Estimated by a model fitted to DFT

3C-SiC (F-43m), Al on Si's site next to Sb on Si's site | surrogate HSE06 | binding energy (Fermi level at the conduction band's bottom): 0.42 eV
monoclinic ZrO2 (P21/c), Be interstitial as a nearest neighbour of Ga occupying one Zr site | ML-predicted HSE06 | neutral-state association energy: 4.07 eV